Estimates, from a fitted model

# ML-estimated enthalpy of formation [eV/atom]; ML-estimated thermal conductivity k [W/(m K)]; ML-estimated coefficient of thermal expansion [10⁻⁶/K]; ML-estimated bulk modulus B [gigapascals]; ML-estimated volume per atom [Å³]
TiAlSi2 | -0.46 35 11.4 120 14.76
IrPd | 0.07 100 8.7 270 14.26
CrCo₅O₈ | -1.5 4.0 12.3 140 10.49
Mg₁₇Nb₂ | 0.00 25 19.8 47 22.1
CsGaF₄ | -3.1 1.7 21.8 34 16.83
Si0.6In0.4O1.9346 | -2.7 7.2 5.2 120 12.33
ScFe₃SiNi₃Pd | -0.43 15 12.5 160 13.10
N₆Cl₄O₂ | 0.12 1.7 35.1 7.3 19.26